Surrogate-model predictions

When Pnma Co2Si(001) on P6/mmm LaGa2(0001) is calculated with surrogate r²SCAN+rVV10, the work of separation per unit area is 3.23 J/m^2. We ran surrogate r²SCAN+rVV10 on a film of CuAl$_{2}$(211) on BaHCl(001) (remark: this method failed a lab check: work of separation) and found that its work of separation per unit area is 0.4 J/m^2. We ran surrogate r²SCAN+rVV10 on a film of TiAl(101) on Pd(100) and found that its work of separation per unit area is 4.9 J/m^2. We ran surrogate r²SCAN+rVV10 on P63/m Nb3Se4(10-10) on P42/nmc ZrO2(100) (remark: this method failed a lab check: work of separation) and found that its work of separation per unit area is 1.55 J/m^2. We ran surrogate r²SCAN+rVV10 on a film of Nb$_{2}$Se$_{3}$(10$\bar{1}$) on Ti$_{3}$AlN(110) and found that its work of separation per unit area is 2.73 J/m^2. We ran surrogate r²SCAN+rVV10 on a film of NiSb$_{2}$(010) on MgTe(11$\bar{2}$0) (remark: this method failed a lab check: work of separation) and found that its work of separation per unit area is 0.42 J/m^2. We ran surrogate r²SCAN+rVV10 on a film of Mo$_{3}$B$_{2}$(100) on Nb$_{6}$C$_{5}$(021) and found that its work of separation per unit area is 4.44 J/m^2. We ran surrogate r²SCAN+rVV10 on P63/mmc Mo2GaC(0001) on P-6m2 TaN(10-10) and found that its work of separation per unit area is 3.8 J/m^2. When Re(0001) on Mo-ended Mo2B(001) (CuAl2 structure) is calculated with surrogate r²SCAN+rVV10 (remark: this method has passed no lab check, and failed one on pairs that react), the interface separation energy is 5.78 J/m^2. We ran surrogate r²SCAN+rVV10 on a film of SrHg(111) on HfRu(100) and found that its work of separation per unit area is 2.52 J/m^2. We ran surrogate r²SCAN+rVV10 on a film of Ta$_{3}$AlC$_{2}$(0001) on MgAu(111) and found that its work of separation per unit area is 3.03 J/m^2. We ran surrogate r²SCAN+rVV10 on an Ir(111) coating on NbO(110) (niobium monoxide type) (remark: this method has passed no lab check, and failed one on pairs that react) and found that its interface separation energy is 3.74 J/m^2. When Fd-3m NdPt2(110) on P63/mmc MnAs(10-10) is calculated with surrogate r²SCAN+rVV10, the work of separation per unit area is 2.37 J/m^2. When a film of CoSi$_{2}$(110) on In$_{2}$O$_{3}$(110) is calculated with surrogate r²SCAN+rVV10 (remark: this method failed a lab check: work of separation), the work of separation per unit area is 2.36 J/m^2. When Cu3Au(111) on TiO2(100) (rutile structure) is calculated with surrogate r²SCAN+rVV10 (remark: this method failed a lab check: a work of adhesion's change between two substrates), the interface separation energy is 0.76 J/m^2. When P4/nmm BaZrN2(001) on P42/mnm ZnF2(100) is calculated with surrogate r²SCAN+rVV10, the work of separation per unit area is 0.76 J/m^2.